Ge/ZnCdSe (Zn fraction 0.5) interface, coherently strained to (110)-oriented InP
functional: ML-HSE06 with spin–orbit coupling
remark: this method failed a lab check
conduction band step from the first layer to the second layer: 0.20 eV

glassy Ge-Te-Zn-O (cation ratio Ge:Te:Zn = 61:26:13)
functional: ML-r²SCAN+rVV10
remark: a learned potential made the glass
Young's modulus: 51.8 GPa

In0.125Al0.0625Ga0.8125As0.125Sb0.875/Al0.9375Ga0.0625As0.1875Sb0.8125 interface, coherently strained to (110)-oriented InAs0.8125P0.1875
functional: ML-HSE06 with spin–orbit coupling
remark: this method failed a lab check
valence band step from the second layer to the first layer: 0.48 eV

Sr3Be6Si4TeO20 [Pmm2]
functional: ML-r²SCAN
B0: 117 GPa

rhombohedral BaGeO6W [R-3m, no. 166]
functional: ML-r²SCAN
r2SCAN high-frequency relative permittivity: 3.94

Sb2Se3 (100) on a Nb3Si2 (100) substrate
functional: ML-r²SCAN+rVV10
remark: this method failed a lab check
W_sep: 2.40 J m⁻²

Co-terminated CoSi (111) covered by Rh (111)
functional: ML-r²SCAN+rVV10
remark: this method failed a lab check
W_sep: 4.32 J m⁻²

amorphous Zr70Y18La12 oxide
functional: ML-r²SCAN+rVV10
remark: a learned potential made the glass
Young's modulus: 126 GPa